Estimates, from a fitted model

For each compound: ML-estimated enthalpy of formation [eV per atom]; ML-estimated melting point [K]; ML-estimated volume per atom [Å³]; ML-estimated Young's modulus [GPa]; ML-estimated bulk modulus [GPa]
Nd3ScV6O21, -2.96, 1600, 13.98, 90, 91
Ca0.97Pt0.03Zn, -0.29, 960, 26.0, 47, 37.1
Li3PrMoO6, -2.59, 1400, 11.40, 120, 82
LiSb3F10, -2.50, 600, 15.26, 33, 24.5
zirconium monogermanide (Fm-3m), -0.92, 2300, 18.83, 190, 126
Ag5Te3, -0.12, 1100, 23.8, 40, 55
terbium trihydride, -0.63, 1400, 9.78, 130, 85
SeGa3, -0.33, 700, 21.0, 69, 49.9
BaZnC2SeO9, -1.74, 970, 13.21, 62, 45.1
lithium tetrachloroaurate, -0.92, 490, 23.6, 18, 16.6
GdNi0.2Fe0.8O2.968, -2.78, 1900, 11.50, 210, 180
Ba3O4, -2.59, 1600, 19.54, 72, 69
PdSeS4, -0.13, 600, 23.6, 25, 14.7
CeAgS2, -1.61, 1700, 22.6, 71, 66
Ba2La3C2N7, -1.28, 1600, 17.08, 80, 83
CsGaH4, -0.25, 470, 19.42, 13, 9.2
PbBr4, -0.56, 390, 36.1, 13, 11.3
vanadium antimonide, -0.22, 1600, 18.93, 130, 84
ErPt5 (F-43m), -0.58, 2200, 17.33, 230, 210
LiYTe2, -1.49, 1600, 28.6, 51, 33.1
Li8GeTe6, -0.92, 1000, 24.9, 29, 23.6
Sn0.2004Si3.8076P2.92, -0.19, 1200, 19.62, 100, 62
Nb6Br11, -1.04, 1100, 25.8, 37, 23.4
Sr3MgH8, -0.52, 1100, 12.96, 76, 43.4
SrZrV2O8 (P-3m1), -2.96, 1800, 15.13, 90, 61
GdSi0.028B0.322Pd3, -0.81, 1600, 16.33, 130, 146
Cs2Rb3GdSeCl12, -1.92, 780, 32.9, 16, 14.0
Ta11Mo, -0.03, 2900, 17.91, 200, 202
Sc3BiAl4O12 (R32), -3.29, 1900, 10.17, 260, 201
Br3N, 0.20, 250, 29.6, 13, 8.0
Tm3SbO7, -3.32, 2300, 12.78, 220, 163
Ca3Ta4O13, -3.27, 2100, 12.69, 210, 141